Within ML-r2SCAN+rVV10, orthorhombic TiZnK2S4 [Fddd, orthorhombic] is found to have a hole mass of 1.57 m_e.
monoclinic YP5O14 [P21/c, monoclinic] was studied in ML-r²SCAN, where its hole mass equals 18.4 m_e.
monoclinic MnSrRbCl5 [C2/c, monoclinic] was studied in ML-r2SCAN+U+rVV10, where its hole mass equals 7.2 m_e.
orthorhombic Sc2BaS4 [Cmcm, orthorhombic] was studied in ML-r2SCAN+rVV10, where its hole mass equals 0.92 m_e.
tetragonal Bi2YO4Cl [P4/mmm, tetragonal] was studied in ML-r²SCAN, where its hole mass equals 1.09 m_e.
Pb3TeO6 [C2/m] was studied in ML-r²SCAN, where its hole mass equals 1.49 m_e.
Within ML-r²SCAN, cubic IrCaBa2O6 [Fm-3m, cubic] is found to have a hole mass of 2.40 m_e.
orthorhombic AuPClF3 [Pnma, orthorhombic] was studied in ML-r2SCAN+rVV10, where its hole mass equals 1.40 m_e.
Within ML-r2SCAN+rVV10, trigonal Ba2OBrF [P3m1, trigonal] is found to have a hole mass of 9.1 m_e.
Within ML-r2SCAN+rVV10, monoclinic HfAgRbSe3 [P21/m, monoclinic] is found to have a hole mass of 0.75 m_e.
Within ML-r²SCAN, tetragonal Al2BeC2 [I-42d, tetragonal] is found to have a hole mass of 0.66 m_e.
Within ML-r²SCAN, cubic Rh5Tb3O12 [Ia-3d, cubic] is found to have a hole mass of 4.7 m_e.
orthorhombic CrSnYO5 [Immm, orthorhombic] was studied in ML-r2SCAN+U, where its hole mass equals 3.8 m_e.
tetragonal CdZnS2 [I-42d, tetragonal] was studied in ML-r2SCAN, averaged at 300 K, over all directions, where its mean hole mass equals 0.88 mₑ.
triclinic C12H9Cl2N3O4 [P-1, triclinic] was studied in ML-r²SCAN, where its hole mass equals 9.0 m_e.
NaLaPH [P4/nmm] was studied in ML-r²SCAN, where its hole mass equals 0.58 m_e.